Formula & Space group & Case & Method & Remark & Result \\
\hline
BiCuO2(0 0 1) & P2_1/m, no. 11 & - & ML-r²SCAN+rVV10 & - & ionization potential 4.4 eV \\
MgTe2O5 & Pbcn, no. 60 & F atom occupying an O lattice site, in the growth regime where the defect forms most readily & ML-r²SCAN with HSE06 band edges & further charges may be stable & formation energy with Fermi level in mid gap 1.1 eV \\
amorphous C3H2 (density 1.638 g/cm³) & - & - & ML-r²SCAN+rVV10 & a learned potential made the glass & Young's modulus 82 GPa \\
Sc2TaS6 & R-3, no. 148 & - & ML-r2SCAN & - & resistivity at 300 K 100 μΩ cm \\
Zr4Be3Re5(01-11) & R-3m, no. 166 & - & ML-r2SCAN & - & surface energy 2.8 J/m² \\
Tb4GaS3 & Pm-3m, no. 221 & neutral vacancy on the S sublattice, S-rich & ML-r2SCAN & - & formation energy 5.1 eV \\
Pb6La2HfSn2S13(1 0 0) & P-1, no. 2 & - & ML-r²SCAN+rVV10 & - & ionization potential 4.8 eV \\
Pnma PtSi(101) on Fm-3m Rb2TeCl6(111) & - & - & ML-r²SCAN+rVV10 with HSE06 band edges & this method failed a lab check & electron barrier 0.9 eV \\
I4/mcm CsN3(112) on P63/mmc Li3P(0001) & - & - & ML-r²SCAN+rVV10 & this method failed a lab check & work of separation 0.6 J/m² \\
MgNb4V2In2O9 & Cc & (11-2) surface & ML-RPBE & - & adsorption energy of OH by RPBE -1.4 eV \\
Lu6CdTe10 & P21/c & - & ML-HSE06 & - & electronic permittivity 9 \\
SrMgGe2O6(3 1 -1) & C2/c, no. 15 & from the bulk band edges & ML-HSE06 & - & ionization potential 8.2 eV \\
Ni3RuSb3(0001) & P6_122, no. 178 & - & ML-r²SCAN+rVV10 & - & work function 4.6 eV \\
cubic CoSb3 (110) on a cubic InAs (110) substrate & - & - & ML-r²SCAN+rVV10 & this method failed a lab check & work of separation 1.3 J/m² \\
Hg0.0625Mg0.9375Se/CdS0.8125Se0.1875 interface, (001) orientation, at the in-plane lattice constant of GaP & - & - & ML-HSE06 with spin–orbit coupling & this method failed a lab check & hole barrier from the first layer into the second -0.2 eV \\
Lu2ZnS4 & Fd-3m, no. 227 & T/K = 300 & ML-r2SCAN & - & isotopically pure lattice thermal conductivity 7 W/(m K) \\